Estimated by a model fitted to DFT

Crystal & Symmetry & System & Method & Remark & Transition level (2−/0) above E$_v$ [eV] \\
\hline
monoclinic ZrO2 & P21/c & Sn on Zr's site next to W on Zr's site & estimated HSE06 & shallow levels aren't counted & 4.17 \\